- BaBAs in P4/nmm, tetragonal: ML-r2SCAN intraband plasma frequency 1.8 eV
- Ag3In3Zn6P2Se12S5(102) surface in I-4, tetragonal: ML-r²SCAN+rVV10 specific surface energy 0.5 J/m²
- MnSr2B6O12 in R-3, rhombohedral: ML-r2SCAN effective hole mass 10 m_0
- La–Ta–Hf–O glass (18 at.% La, 10.4 at.% Ta, 6.2 at.% Hf and 65.4 at.% O): ML-r2SCAN (remark: a learned potential made the glass) zero-frequency dielectric constant 22
- BiAuTe2 in Pnma, (001) surface, from the bulk band edges: ML-r2SCAN ionisation energy 5.1 eV
- amorphous SiO2/HfO2 with an oxide layer of 75% Cs and 25% Ba: ML-r2SCAN (remark: a learned potential made the glass; this method failed a lab check; the HfO2 is largely crystalline) Vth shift -2.08 V
- GaBi3Te6 in Cm, monoclinic, neutral gallium vacancy defect (v_Ga), at the Ga-rich extreme: ML-r²SCAN+rVV10 formation energy 1.8 eV
- CuLiPO4 in R3, rhombohedral: ML-r2SCAN effective hole mass 13 m_0
- KMgIrCl6 in P-31c: ML-r²SCAN+rVV10 effective hole mass 8 m_0
- Os2SmSb2(001) surface in Pnma, orthorhombic: ML-RPBE H adsorption energy (RPBE) -0.7 eV
- FeCoB glass (atomic ratio Fe:Co:B = 53:23:24): ML-r2SCAN (remark: a learned potential made the glass; the modulus is about 15% above a fully relaxed glass's) Young's modulus 187 GPa
- PAlSe in Pca21, orthorhombic: ML-r2SCAN compression modulus 36 GPa